Provenance: each value below was estimated by a machine-learned model emulating the named method, and none was calculated or measured. Some random noise has been added.

The ML-predicted HSE06 value of the neutral-interstitial binding energy for one Fe atom in an interstitial position bound to a single Al3V defect in silicon is about 2.5 eV.
For reference, the ML-predicted HSE06 incremental binding energy (separate cluster and interstitial minus the combined complex, all neutral) for a vacancy with four Bi on neighbouring lattice sites in germanium with a single Pt interstitial attached is 1.0 eV.
For the interfacial segregation energy for C substituting for Ge at the interface of amorphous Zr0.8Sc0.2O1.9 on Ge(001) (remark: an idealized interface; a learned potential made the glass), the ML-predicted r2SCAN value is -0.99 eV.
With the ML-predicted r2SCAN+rVV10 functional, the work of separation (relaxed, with the impurity staying on whichever surface gives the lower energy) for the Au(001)-on-Hf-ended SrHfO3(101) (orthorhombic perovskite structure) interface carrying 7.5 atoms/nm² of H (remark: this method failed a lab check: a work of adhesion's change between two substrates) works out to 1.18 J/m2.
The short answer is that the ML-predicted r2SCAN dopant segregation energy (positive if the dopant prefers the semiconductor interior to every interface site) for H at an interstitial site where TiPdGe (relaxed from COD 8102974) meets Si(001) (remark: an idealized interface) is -0.8 eV.
In the case of the nearest-neighbour configuration of the W interstitial and Mn substituting for Si in SiGe, ordered as zinc blende (the real alloy is random), the complex binding energy (sum of the two neutral formation energies minus that of the neutral pair) from ML-predicted HSE06 is about 2.95 eV.
Next is an overlayer of Ag(111) on N-ended ε-Fe2N-type Ta2N(-12-11) with N impurities at 1.4e15 cm⁻² at the buried interface (remark: this method has passed no lab check, and failed one on pairs that react), where ML-predicted r2SCAN+rVV10 puts the relaxed adhesion energy (work per area to split the interface, minimized over which surface keeps the impurity) at about 0.9 J/m².
For the ScSi/SiGe(001) interface with the S_Si substitutional defect (remark: an idealized interface), the ML-predicted r2SCAN dopant segregation energy is -3.4 eV.
Question: For a single Mg atom replacing Ge paired with In at a site normally held by Ge at nearest-neighbour distance in Ge (Fd-3m), what is the neutral-pair binding energy (positive when the pair is more stable than its separate neutral parts) in ML-predicted HSE06? Answer: 0.7 eV.
Based on ML-predicted r2SCAN, the bulk-to-interface transfer energy (dopant energy at the best interface site minus that in the semiconductor) for the Nb3Ge/Ge(110) interface with an extra F atom between lattice sites (remark: an idealized interface) is estimated at about -0.94 eV.
The ML-predicted HSE06 functional places the binding energy (energy released when two neutral defects form a neutral pair) for P occupying one S site adjacent to one Pt atom in an interstitial position in ZnS (F-43m) at 2.9 eV.
The ML-predicted HSE06 pair binding strength (energy by which the neutral pair lies below its separate neutral constituents) for Cr substituting for Ge with Se substituting for Si as its nearest neighbour in SiGe, ordered as zinc blende (the real alloy is random) is 2.2 eV.
The ML-predicted r2SCAN data give the interfacial work of separation (both surfaces relaxed, impurity retained by the one that binds it more strongly) for a layer of Au(111) on a substrate of VSi2(0001) (C40 structure) with 13.2 atoms/nm² of Zr sandwiched between them (remark: not checked against measurements) as about 3.4 J/m2.
In this work, the pair stabilization energy (energy saved by combining two neutral defects into a neutral complex) for the Mn_Ga substitutional defect immediately neighbouring the Pt-on-Ga substitution in GaAs at the ML-predicted HSE06 level is about 0.6 eV.
The entry for AlAs with H substituting for As sitting right next to the V_As defect records the ML-predicted HSE06 binding energy (cost of moving the two defects far apart, all species neutral) as 2.0 eV.
Property: interface segregation energy; system: the Al interstitial at the buried interface of NiB-covered Si(110) (remark: an idealized interface); ML-predicted r2SCAN value: about -2.7 eV.
The ML-predicted r2SCAN prediction for the relaxed work of separation (cost per unit area of detaching the film, with the impurity on the more favourable face) of Ta-ended TaN(0001) (ε-TaN structure) coated with Ag(001), with 1.4e15 atoms/cm² of Si at the boundary (remark: not checked against measurements) is about 1.5 J/m2.
The predicted binding energy for La substituting for Ce directly beside B at an interstitial site in fluorite CeO2 (remark: all defects neutral), using ML-predicted HSE06, is 1.1 eV.
